All values below are estimates from a machine-learned model of what the named method would give, not calculations or measurements. Some random noise has been added.

For an extra Co atom between lattice sites at the junction of Cr3Si (A15) and Si(001) (remark: an idealized interface), the ML-estimated r2SCAN dopant segregation energy is -2.90 eV.
With ML-estimated r2SCAN, the best-site segregation energy for substitutional In at the junction of Hf2Ga3 and Si(110) (remark: an idealized interface) is -2.1 eV.
If ML-estimated r2SCAN is used for the Hf interstitial located at the Si(110)/Cr3Ga boundary (remark: an idealized interface), the resulting best-site segregation energy (interface minus semiconductor interior) is about -3.58 eV.
Evaluating the segregation energy (dopant energy at the best interface site minus that inside the semiconductor) for the B_i defect at the buried interface of amorphous ErLaO3-covered Si(001) (remark: an idealized interface; a learned potential made the glass) with ML-estimated r2SCAN gives about -5.8 eV.
The predicted dopant segregation energy (best interface site relative to the semiconductor interior, negative if the interface is preferred) for a substitutional Zn atom at the interface that Ge(001) forms with Re (remark: an idealized interface), using ML-estimated r2SCAN, is -1.1 eV.
Entry for Be on a host lattice site at the interface between Ti2Pd and Ge(111) (remark: an idealized interface): ML-estimated r2SCAN segregation energy = -0.6 eV.
With ML-estimated r2SCAN, the segregation energy (final minus initial energy as the dopant leaves the semiconductor interior for the best interface site) for an interstitial N atom at the buried interface of YNi-covered Ge(110) (remark: an idealized interface) is -3.5 eV.
Going by ML-estimated r2SCAN, the dopant segregation energy (positive if the dopant prefers the semiconductor interior to every interface site) for interstitial Au in the interfacial region of Pd5B2/Si(111) (remark: an idealized interface) should be about -2.3 eV.
ML-estimated r2SCAN | the MoNi3 (relaxed from COD 1522820)/Ge(111) interface with one N atom in place of a host Ge atom (remark: an idealized interface) | interface segregation energy (referenced to the dopant inside the semiconductor, negative if the best interface site attracts it) | about -1.4 eV
With exchange and correlation described by ML-estimated r2SCAN, the segregation energy per atom (most stable interface position minus a position inside the semiconductor) for N on the Si sublattice where VSi2 meets Si(110) (remark: an idealized interface) is -2.6 eV.
ML-estimated r2SCAN predicts the segregation energy (best interface site versus semiconductor bulk, negative values favour pile-up) for the Nb_i defect located at the Ge(001)/RhSi boundary (remark: an idealized interface) to be -3.2 eV.
Turning to the YRh2/Si(001) interface with a single Cu interstitial (remark: an idealized interface), the ML-estimated r2SCAN segregation energy (minimum dopant energy over interface sites minus its energy within the semiconductor) amounts to -1.6 eV.
We report the ML-estimated r2SCAN bulk-to-interface segregation energy for an interface between Yb and Ge(111) containing the Zr interstitial (remark: an idealized interface) as -1.5 eV.
Density functional theory with ML-estimated r2SCAN puts the dopant segregation energy (positive if the dopant prefers the semiconductor interior to every interface site) for the LaSn3 (relaxed from COD 5910073)/Si(001) heterointerface hosting substitutional Te on the Si site (remark: an idealized interface) at -2.20 eV.
